Estimated by a model fitted to DFT

[ML-r2SCAN+rVV10] cubic Li3Sb(100) deposited on TiO2(100) (P42/mnm): ideal work of separation = 1.3 J/m^2
[ML-r2SCAN+rVV10] interface between Mg(0001) and CrB-type TaB(111) (remark: this method has passed no lab check, and failed one on pairs that react): ideal work of separation = 2.54 J/m^2